Machine-learning estimates, not calculations

surrogate HSE06 run on 2H-WS2 (space group P63/mmc), Cd on W's site next to Li on W's site finished: binding energy E_b for (Cd_W–Li_W)^{1-} formed from Cd_W^{0} + Li_W^{1-} (> 0 is attractive) = 1.46 eV
ML-estimated HSE06 run on zinc-blende InP (space group F-43m), sulfur–cobalt defect pair (S_P–Co_i) finished: binding energy E_b for neutral defects (> 0 is attractive) = -0.34 eV
ML-HSE06 run on 4H-SiC (space group P6_3mc), carbon–nickel defect pair (C_i–Ni_i) (remark: shallow levels aren't counted) finished: ε(1+/0) − E_v = 1.36 eV
ML-estimated HSE06 run on α-Al2O3 (space group R-3c), tin–cobalt defect pair (Sn_Al–Co_i) (remark: shallow levels aren't counted) finished: ε(0/1−) − E_v = 6.89 eV
estimated HSE06 run on baddeleyite-type HfO2, beryllium–potassium defect pair (Be_Hf–K_i) (remark: shallow levels aren't counted) finished: ε(2+/1+) − E_v = 0.42 eV
ML-HSE06 run on diamond (C), gold–beryllium defect pair (Au_C–Be_C) (remark: shallow levels aren't counted) finished: ε(0/1−) − E_v = 2.4 eV
ML-HSE06 run on diamond cubic Si (space group Fd-3m), In on Si's site next to interstitial vanadium (V, which isn't a vacancy) (remark: shallow levels aren't counted) finished: E_c − ε(1+/0) = 0.29 eV
estimated HSE06 run on B4 ZnO, barium–sulfur defect pair (Ba_Zn–S_O) (remark: shallow levels aren't counted) finished: ε(2+/0) − E_v = 0.44 eV
ML-predicted HSE06 run on monoclinic ZrO2, arsenic–iron defect pair (As_O–Fe_Zr) finished: binding energy E_b for neutral defects (> 0 is attractive) = 2.69 eV
ML-predicted HSE06 run on beta-Si3N4, phosphorus–silicon defect pair (P_Si–Si_i) finished: binding energy E_b for Fermi level at the valence band maximum (> 0 is attractive) = -1.31 eV
ML-r²SCAN run on wurtzite AlN (space group P6_3mc), interstitial platinum (Pt_i) diffusion, q=+1 finished: migration barrier = 1.12 eV
ML-estimated HSE06 run on monoclinic Ga2O3, iron–molybdenum defect pair (Fe_Ga–Mo_Ga) finished: binding energy E_b for (Fe_Ga–Mo_Ga)^{0} formed from Fe_Ga^{0} + Mo_Ga^{0} (> 0 is attractive) = 0.1 eV
ML-estimated HSE06 run on α-quartz SiO2, oxygen–silicon defect pair (O_i–Si_i) finished: binding energy E_b for neutral defects (> 0 is attractive) = 5.36 eV
surrogate r²SCAN run on zircon-type HfSiO4 (space group I4_1/amd), interstitial platinum (Pt_i) diffusion, q=+1 finished: migration barrier = 0.8 eV
estimated HSE06 run on α-quartz GeO2, barium–zirconium defect pair (Ba_Ge–Zr_Ge) finished: binding energy E_b for neutral defects (> 0 is attractive) = 0.92 eV
estimated r²SCAN run on ZnS (space group F-43m), F migration by the vacancy mechanism, zinc-blende, on S's site, paired with a vacancy of S, charge -1 finished: migration barrier = 2.48 eV